Calculated results with some random noise added

[approximate HSE06] zinc-blende CdTe (F-43m), vacancy-iodine pair (VCd–ITe): E_bind (neutral pair from neutral constituents, positive means attraction) = 1.67 eV
[approximate r2SCAN] zinc-blende BN, tin hopping between interstitial positions, q=+2: migration barrier for 3D diffusion = 6.98 eV
[approximate HSE06] ferroelectric orthorhombic HfO2, vacancy-fluorine pair (VO–FO): E_bind ((F_O-V_O)^{0} formed from F_O^{+} + V_O^{-}, positive means attraction) = 0.28 eV
[approximate HSE06] 2H-AlN, vacancy-calcium pair (VAl–CaAl) (remark: Ca_Al–v_Al(+2) can rearrange into a lower defect; the host may rearrange around Ca_Al–v_Al(+2); Ca_Al–v_Al can rearrange into a lower defect; v_Al can rearrange into a lower defect): E_bind ((Ca_Al-V_Al)^{2+} formed from Ca_Al^{+} + V_Al^{+}, positive means attraction) = 2.23 eV
[approximate HSE06] tetragonal rutile SnO2, nitrogen substitutional on oxygen (NO): acceptor level (0/-) above E_v = 2.94 eV
[approximate HSE06] sinoite (Si2N2O), phosphorus-phosphorus pair (PSi–PSi): E_bind ((P_Si-P_Si)^{2-} formed from P_Si^{-} + P_Si^{-}, positive means attraction) = 0.38 eV
[approximate HSE06] wurtzite GaN (P63mc), Ge on Ga's site next to In on Ga's site: E_bind (neutral pair from neutral constituents, positive means attraction) = 0.01 eV
[approximate HSE06] C (Fd-3m), Si on C's site next to Sn on C's site: E_bind (E_F = E_v + E_g/2, positive means attraction) = -3.9 eV
[approximate HSE06] monoclinic ZrO2, magnesium-aluminum pair (MgZr–AlZr) (remark: the host may rearrange around Al_Zr–Mg_Zr(+1); the host may rearrange around Mg_Zr(+1)): E_bind ((Al_Zr-Mg_Zr)^{+} formed from Al_Zr^{0} + Mg_Zr^{+}, positive means attraction) = 1.58 eV
[approximate HSE06] beta-Si3N4, vacancy-carbon pair (VN–CN) (remark: C_N–v_N(-4) may not be converged; at or just beyond a band edge in HSE06): transition level (3-/4-) above E_v = 6.12 eV
[approximate HSE06] bixbyite In2O3 (Ia-3), zirconium-tungsten pair (ZrIn–WIn): E_bind (neutral pair from neutral constituents, positive means attraction) = -0.28 eV
[approximate HSE06] theta-Al2O3, aluminum vacancy (VAl): acceptor level (0/-) below E_c = 5.51 eV
[approximate HSE06] alpha-SnO, yttrium-fluorine pair (YSn–FO) (remark: F_O–Y_Sn(+2) has rearranged away from the named sites): E_bind ((F_O-Y_Sn)^{2+} formed from F_O^{+} + Y_Sn^{+}, positive means attraction) = 0.37 eV
[approximate HSE06] 4H-SiC (P6_3mc), oxygen-aluminum pair (OC–AlSi): E_bind (E_F = E_v + E_g/2, positive means attraction) = 1.96 eV
[approximate HSE06] hexagonal La2O3 (P-3m1), nitrogen-fluorine pair (NO–FO) (remark: a level of F_O(0) may be missing): E_bind (neutral pair from neutral constituents, positive means attraction) = 2.71 eV
[approximate HSE06] 2H-WS2, hydrogen-rhenium pair (H_i–Re_W): transition level (2+/0) above E_v = 0.85 eV
[approximate r2SCAN] NiSi2 (Fm-3m), B migration by the interstitial mechanism, fluorite-type: E_m (along [1 0 0] and possibly other directions) = 0.08 eV
[approximate HSE06] alpha-quartz SiO2 (P3_221), tin-germanium pair (SnSi–GeSi) (remark: the host may rearrange around Ge_Si–Sn_Si(-2); a lower state of Ge_Si–Sn_Si(-2) may be missing): E_bind ((Ge_Si-Sn_Si)^{2-} formed from Ge_Si^{-} + Sn_Si^{-}, positive means attraction) = 0.82 eV
[approximate HSE06] ZrHfO4 (Pc), gallium-aluminum pair (GaHf–AlHf), an ordered alloy: E_bind ((Al_Hf-Ga_Hf)^{2-} formed from Al_Hf^{-} + Ga_Hf^{-}, positive means attraction) = 0.44 eV
[approximate HSE06] 2H-MoS2 (P63/mmc), C on S's site next to F on S's site (remark: at or just beyond a band edge in HSE06): triple acceptor level (2-/3-) above E_v = 1.54 eV
[approximate HSE06] rhombohedral AlLaO3, vacancy-calcium pair (VLa–CaLa) (remark: the host may rearrange around Ca_La–v_La(+1); a lower state of Ca_La–v_La(+1) may be missing; the host may rearrange around Ca_La–v_La(0)): donor level (+/0) above E_v = 0.35 eV
[approximate HSE06] diamond-cubic Ge, silicon-nitrogen pair (SiGe–NGe): E_bind ((N_Ge-Si_Ge)^{0} formed from N_Ge^{0} + Si_Ge^{0}, positive means attraction) = 0.24 eV
[approximate HSE06] Si-I, fluorine-gallium pair (F_i–Ga_Si): E_bind (E_F = E_v + E_g/2, positive means attraction) = 0.67 eV
[approximate HSE06] zinc-blende InP (F-43m), Mg on In's site next to S on P's site: E_bind ((Mg_In-S_P)^{0} formed from Mg_In^{-} + S_P^{+}, positive means attraction) = 1.12 eV
[approximate HSE06] MgO (Fm-3m), vacancy-vacancy pair (VMg–VMg) (remark: v_Mg–v_Mg(-4) may not be converged): E_bind (E_F = E_v + E_g/2, positive means attraction) = -2.02 eV
[approximate HSE06] tetragonal TiSrO3 (I4/mcm), magnesium-aluminum pair (MgTi–AlTi) (remark: sensitive to the host's soft mode; the perfect host can distort, which the reference lacks; the host may rearrange around Al_Ti–Mg_Ti(0); the host may rearrange around Mg_Ti(0)): E_bind ((Al_Ti-Mg_Ti)^{0} formed from Al_Ti^{0} + Mg_Ti^{0}, positive means attraction) = 0.29 eV
[approximate HSE06] hafnon (HfSiO4), phosphorus-fluorine pair (PSi–FO) (remark: some electrons of F_O–P_Si(-6) may be the host's own; F_O–P_Si(-6) may not be converged; the host may rearrange around F_O–P_Si(-6); the host may rearrange around F_O(-1); some electrons of P_Si(-5) may be the host's own; P_Si(-5) may not be converged): E_bind ((F_O-P_Si)^{6-} formed from F_O^{-} + P_Si^{5-}, positive means attraction) = 1.33 eV
[approximate r2SCAN] fcc Cu, migration of the Pd_Cu–V_Cu pair: migration barrier for 3D diffusion = 1.01 eV
[approximate HSE06] zinc-blende GaAs (F-43m), silicon-silicon pair (SiGa–SiGa): E_bind (n-type limit, E_F = E_c, positive means attraction) = -0.1 eV
[approximate HSE06] zincite (ZnO), hydrogen-fluorine pair (H_i–F_O) (remark: F_O–H_i(+2) is lower with its parts further apart): transition level (2+/0) above E_v = 2.88 eV
[approximate HSE06] 2H-WSe2, hydrogen-oxygen pair (H_i–O_Se): E_bind ((O_Se-H_i)^{0} formed from O_Se^{0} + H_i^{0}, positive means attraction) = -0.18 eV
[approximate HSE06] zinc-blende ZnS, beryllium hopping between interstitial positions, q=+2: migration barrier for 3D diffusion = 1.06 eV